Approximate values from a learned model for real and hypothetical materials (not first-principles results).

When TiRuB3 [Cmcm, No. 63] is calculated with ML-r2SCAN, the elastic constant C33 is 573 GPa. When ThOS [P4/nmm, No. 129] is calculated with ML-r2SCAN, the elastic constant C33 is 219 GPa. We ran ML-r2SCAN on ZnGa4 [Cm, No. 8] and found that its elastic constant C33 is 99 GPa. We ran ML-r2SCAN on BaAg2InGe [Imm2, No. 44] and found that its elastic constant C33 is 83 GPa. We ran ML-r2SCAN on Y3PdIr2InSn2 [Amm2] and found that its elastic constant C33 is 162 GPa. When UCo3 [R-3m, No. 166] is calculated with ML-r2SCAN, the elastic constant C33 is 258 GPa. We ran ML-r²SCAN+rVV10 and r²SCAN on C11H12N2O9 [P-1, No. 2] and found that its elastic constant C33 is 42 GPa. When LaAu6Cr4 [P-6m2, No. 187] is calculated with ML-r2SCAN, the elastic constant C33 is 169 GPa.